tetragonal Ca₃Ga₂ (space group P4/mbm) was studied in ML-r2SCAN, where its predicted band gap equals 0.00 eV.